Machine-learning estimates, not calculations

Formula	Functional	Work of separation [J/m²]
rhombohedral BaNiF6 (10-10)/monoclinic HfZrO4 (001) [ferroelectric hafnia (100)]	ML-estimated r²SCAN+rVV10	1.2
cubic ScPtSb (110)/tetragonal Ba2PbO4 (001)	ML-estimated r²SCAN+rVV10	2